1. rhombohedral Bi₃SbSe₆ (11-20) (R3m, no. 160): ML-RPBE adsorption energy of C by RPBE 4.4 eV
2. hexagonal Zr₆FeP₂ (21-31) (P-62m, no. 189): ML-r2SCAN meta-GGA adsorption energy of CH3 by r2SCAN -0.6 eV
3. monoclinic Cs₂RbBaBiZrTe₃ (10-2) (P2₁/c, no. 14): an ML model of the study of adsorption in HSE06 (starting from r²SCAN+rVV10's structures) adsorption energy of H by HSE06 0.5 eV
4. monoclinic Y₅C₃P (110) (C2/m, no. 12): ML-RPBE adsorption energy of N by RPBE -1.4 eV
5. monoclinic La₄U₂Tc₄Ru₅Rh₃ (13-2) (Cm, no. 8): an ML model of the study of adsorption in HSE06 (starting from r²SCAN's structures) adsorption energy of H by HSE06 -1.0 eV
6. tetragonal ZrNiAs₂ (112) (P4/nmm, no. 129): ML-RPBE adsorption energy of H by RPBE -0.3 eV
7. rhombohedral Co₄Ni (0001) (R-3m, no. 166): ML-r2SCAN meta-GGA adsorption energy of H by r2SCAN -0.5 eV
8. hexagonal Mn₃Ge (10-10) (P6₃/mmc, no. 194): ML-RPBE adsorption energy of O by RPBE -0.7 eV
9. tetragonal Si₂N (110) (P4₂/mnm, no. 136): ML-RPBE adsorption energy of N by RPBE -0.5 eV
10. tetragonal Hf₄TiAs₅ (310) (I4/m, no. 87): ML-RPBE adsorption energy of H by RPBE 0.0 eV
11. rhombohedral In₂Ti₄N₅ (0001) (R-3m, no. 166): ML-RPBE adsorption energy of C by RPBE 4.4 eV
12. cubic AgW₇ (100) (Im-3m, no. 229): an ML model of the study of adsorption in HSE06 (starting from r²SCAN's structures) adsorption energy of CH3 by HSE06 -0.2 eV
13. orthorhombic HgNiGe₂O₆ (130) (Cmmm, no. 65): ML-r2SCAN meta-GGA adsorption energy of S by r2SCAN 0.4 eV
14. tetragonal CdBeSn₂P₄ (100) (I-4, no. 82): ML-RPBE adsorption energy of O by RPBE -0.8 eV
15. cubic YZrRu₄ (100) (F-43m, no. 216): ML-r2SCAN meta-GGA adsorption energy of O by r2SCAN -2.0 eV
16. cubic AgCa₃O₄ (100) (Pm-3m, no. 221): ML-RPBE adsorption energy of Cl by RPBE -0.2 eV